compound  space group  theory  F_vib(1000 K) [meV/atom]
trigonal Cu2Sn3  P-3m1  ML-r2SCAN  -498
triclinic RaIn(BF4)F2  P1  ML-r2SCAN+rVV10  -333
tetragonal Fe2NiPdN  P4/mmm  ML-r2SCAN  -317
hexagonal CaCuIn  P-62m  ML-r2SCAN  -467